Estimates, from a fitted model

Columns: ML-estimated formation enthalpy per atom [eV atom⁻¹]; ML-estimated mean atomic volume [Å³]; ML-estimated Debye temperature Θ_D [K]
Li15Sn4 = -0.42, 17.8, 334
GdPd2 = -0.86, 18.4, 233
Eu3Ca4 = -0.10, 45, 155
NaTmSe2 [R-3m] = -1.91, 25, 246
TiCo4 = -0.22, 11.9, 419
Na2In8O13 [P21/c, no. 14] = -1.90, 12.5, 404
Zr0.81Se1.8S0.2 = -1.45, 24, 228
K2PbBr6 = -1.28, 34, 123